crystal	symmetry	functional	plasma energy ħω_p [eV]
K2Tl2Ga3I10	P-43m	ML-r²SCAN+rVV10	1.5
tetragonal Ba$_5$Ag$_2$Au	I4/mcm, #140	ML-r2SCAN	1.8
orthorhombic TmPtPdIn	P2$_1$2$_1$2, #18	ML-r2SCAN	4.4
GdAgSn	P-62m	ML-r2SCAN	1.3